# Values estimated by a neural network for real and hypothetical materials

With ML-r2SCAN, we obtain for CuF8Ni(001) (C2/c) a surface energy of 0.26 J/m2.
Calculations on Nb18NiO36Ti5 (P1) with ML-r²SCAN+U yield a shear modulus of 67 GPa.